| Formula | Symmetry | Method | Bulk modulus B [GPa] |
|---|---|---|---|
| hexagonal Zr₃Ti₂Zn₃ | P6₃/mcm | ML-r²SCAN | 108 |
| orthorhombic SrZrAg₁₀ | Pmmm | ML-r²SCAN | 80 |
| La4Ta3Nb2O4 | P3m1 | ML-r²SCAN | 129 |
| trigonal BiTiRuO₆ | P312 | ML-r²SCAN | 139 |